SrYRu8B2 in I-4m2; ML-r²SCAN; unscreened Drude plasma energy: 3.3 eV
Cd2CuWO6 in I4/mmm; ML-r2SCAN and HSE06; frequency of the highest polar LO mode: 833 cm^-1
Bi2Te2S in R-3m; ML-r2SCAN+rVV10 and r2SCAN; electron polaron effective mass: 0.12 m0
fergusonite SmNbO4; ML-r²SCAN; mean phonon frequency: 357 cm^-1
CaY2Hf6Rh6 in I4/mmm; ML-r²SCAN; lowest Drude plasma frequency: 2.2 eV
MnCu2Rh2O7 in Fmmm; ML-r2SCAN with spin–orbit coupling; spin splitting of the conduction band: 0 meV
La2Mo5O18 in C2; ML-r2SCAN+rVV10; mass density: 4.5 g cm⁻³
V2S3F in Cmcm; ML-r2SCAN+U and HSE06; frequency ω of the strongest infrared-active mode: 344 cm^-1
Pd5In2 in C2/c; ML-r²SCAN; figure of merit ρλ along the optimal transport axis: 14 ×10⁻¹⁶ Ω m²
Sn2B2PdPt2 in Cm; ML-r²SCAN; interband imaginary permittivity ε″ at 1 eV: 32
TaVCo4 in F-43m; ML-r²SCAN; predicted Eg^SOC: 0.0 eV
Li14MgSi4 in I-42d; ML-r²SCAN; valence-band hole effective mass within the ab plane: 0.7 m0